Machine-learning estimates, not calculations

* HfO2 (Pca21), Fe_i-H_i complex: surrogate HSE06 binding energy (positive if they attract) (Fe_i(+2) + H_i(+1) → Fe_i–H_i(+3)) -0.2 eV
* 4H-SiC, complex of Ga replacing a Si atom and Pd on the Si site: ML-HSE06 binding energy (positive if they attract) (between neutral defects) 0.54 eV
* alpha-Al2O3 (R-3c), substitutional Mg on the Al sublattice paired with interstitial Ni: ML-HSE06 energy gain upon Mg_Al(-1) + Ni_i(+3) → Mg_Al–Ni_i(+2) 1.71 eV
* Si2N2O (Cmc21), Sn_Si-N_i complex: surrogate HSE06 fixed-charge binding energy (q = +2) 0.3 eV
* crystalline InGaZnO4, with Ga and Zn ordered in rows, Al on Ga's site next to Ti on In's site: surrogate HSE06 binding energy of the neutral pair 0.01 eV
* zinc-blende GaAs, Ta_Ga substitutional defect immediately neighbouring In substituting for Ga: ML-predicted HSE06 complex binding energy for total charge 0 0.06 eV
* zinc-blende AlAs, Lu_Al-Sn_Al complex: ML-HSE06 neutral-state association energy -0.01 eV
* α-quartz SiO2 (P3221), Fe in place of one Si atom next to a vacancy on the Si site: ML-estimated HSE06 binding energy evaluated at the valence band's top 2.15 eV